Surrogate-model predictions

zinc-blende GaAs (F-43m), F at a site normally held by As as a nearest neighbour of an extra As atom between lattice sites by surrogate HSE06 (remark: shallow levels aren't counted) => energy of the +1/0 transition below the conduction band bottom 0.49 eV